A machine-learned model estimated all of the following values to approximate the stated functional; they are not calculations or measurements. Some random noise has been added.

For reference, the ML-predicted r2SCAN interfacial work of separation for Bi (0001) on Ta₂C (011̄2) (anti-CdI2 type) with H at 5.9 atoms per nm² where the two meet (remark: not checked against measurements) is about 0.7 J m-2.
For an interface holding B at 1/2 monolayer coverage between Sn (100) and SnO₂ (101) (rutile type) (remark: not checked against measurements), the ML-predicted r2SCAN work of separation (relaxed separated slabs minus the joined interface, per unit area, with the impurity on its preferred side) is 0.0 J m-2.
We consider Ag (111) on TiN (110) (rock salt type) with a sheet density of 1.1e15 Mg atoms per cm² where the two meet (remark: this method has passed no lab check, and failed one on pairs that react), for which the ML-predicted r²SCAN+rVV10 relaxed film-substrate work of separation is 2.28 J m-2.
For reference, the ML-predicted r2SCAN relaxed work of separation (impurity left on the energetically preferred surface) for the TiN (001)/BaO-terminated BaTiO₃ (001) (cubic perovskite type) boundary decorated with 1.0e15 atoms/cm² of H (remark: not checked against measurements) is about 0.1 J m-2.
The entry for W (110) on ZrC (110) (rock salt type) with 8.0 atoms of O per square nanometre trapped beneath the film (remark: not checked against measurements) records the ML-predicted r2SCAN interfacial work of separation (both surfaces relaxed, impurity retained by the one that binds it more strongly) as 2.2 J m-2.
Applied to Cu (111) deposited over S at 0.40 monolayer coverage on WO₃ (010) (monoclinic tungsten trioxide type) (remark: not checked against measurements), ML-predicted r2SCAN gives the relaxed interfacial work of separation as 0.1 J m-2.
Evaluating the work of adhesion (energy per area to part the interface into relaxed surfaces, leaving the impurity where the energy is lower) for a film of Pd (111) on Si₂N₂O (110) (sinoite type) with S at a dose of 1.2e15 cm^-2 at the interface (remark: this method failed its lab check) with ML-predicted r²SCAN+rVV10 gives 1.15 J m-2.
The entry for a film of W (110) on S-terminated Ti₂SC (0001) (211 MAX type) with a sheet density of 9.0e14 S atoms per cm² at the interface (remark: this method has passed no lab check, and failed one on pairs that react) records the ML-predicted r²SCAN+rVV10 relaxed work of separation (cost per unit area of detaching the film, with the impurity on the more favourable face) as 0.3 J m-2.
Method: ML-predicted r²SCAN+rVV10; property: relaxed work of separation (impurity left on the energetically preferred surface); structure: an interface holding 7.3e14 atoms/cm² of Zr between Rh (001) and Sc₂O₃ (110) (bixbyite type) (remark: this method failed a lab check: a work of adhesion's change between two substrates); value: 2.7 J m-2.
For the NiAl (110)/WSi-terminated W₅Si₃ (110) (W5Si3 type) interface after the addition of Cr at a dose of 9.7e14 cm^-2 (remark: not checked against measurements), the work of adhesion (energy per area to part the interface into relaxed surfaces, leaving the impurity where the energy is lower) expected from ML-predicted r2SCAN is about 3.16 J m-2.
ML-predicted r2SCAN relaxed work of separation (cost per unit area of detaching the film, with the impurity on the more favourable face) for MoB (112) (α-MoB type) covered first with C at an areal density of 5.2 nm^-2 and then with AgMg (110) (remark: not checked against measurements): 1.9 J m-2.
Note on NiAl (110) on K-terminated KMgF₃ (001) (cubic perovskite type) with 7.4e14 N atoms per square centimetre where the two meet (remark: this method failed a lab check: a work of adhesion's change between two substrates): relaxed work of adhesion with ML-predicted r²SCAN+rVV10 is 0.8 J m-2.
